Estimates from a network trained on simulations

At the ML-r2SCAN level, an Ir2Si contact on c-BN(001) shows a specific interfacial energy of 3.83 J m-2.
At the ML-r2SCAN level, glassy In–Sn–Ga–O (24.6 at.% In, 11 at.% Sn, 2.3 at.% Ga and 62.2 at.% O) (remark: a learned potential made the glass) shows an ε(0) of 15.6.